| crystal | space group | method | single-crystal elastic constant C44 [GPa] |
|---|---|---|---|
| MgAlIn2GaPd2 | C2 | ML-DFT-r2SCAN | 38 |
| CaCu3Hf4O12 | Im-3 | ML-DFT-r2SCAN | 90 |
| Cr2Au3B5 | Imm2 | ML-DFT-r2SCAN | 67 |
| Mg4Ta6Zn3N11 | P-4m2 | ML-DFT-r2SCAN | 118 |
| Si5Se5S | C2/m | ML-r²SCAN+rVV10 | 13 |
| YbIrSn2 | Immm | ML-DFT-r2SCAN | 41 |
| C8H18Br4Zn2 | P-1 | ML-r²SCAN+rVV10 | 5 |
| LaTi4ZnCr2O12 | R3 | ML-r²SCAN+U | 74 |
| GdNi2S2 | C2/c | ML-DFT-r2SCAN | 39 |
| Ca4TiTa3N8 | R-3m | ML-DFT-r2SCAN | 148 |
| LaNi6Be | I4/mmm | ML-DFT-r2SCAN | 63 |
| Hf22VAgN23 | Pmmm | ML-DFT-r2SCAN | 147 |
| HfCo3C | Pm-3m | ML-DFT-r2SCAN | 100 |
| AgBi2(PS4)(P2S7) | Pca21 | ML-r²SCAN+U | 13 |
| Pr9Cd3SO2 | Cm | ML-DFT-r2SCAN | 29 |
| MgCuCd(PO4)2 | P-1 | ML-DFT-r2SCAN | 53 |